Task: estimate the ML-r²SCAN result for Sr8Ca16Ag6Rh9 (space group P-31m).
Answer: plasma frequency 2.12 eV